Machine-learning estimates, not calculations

According to ML-predicted r²SCAN+rVV10, Fm-3m Pb(111) on I4/mcm Co2B(110) has a work of separation of 2.99 J/m².
According to ML-predicted r²SCAN+rVV10, Imma BaAg2(121) on Pnma SnSe(100) (remark: this method failed a lab check: work of separation) has a work of separation of 0.9 J/m².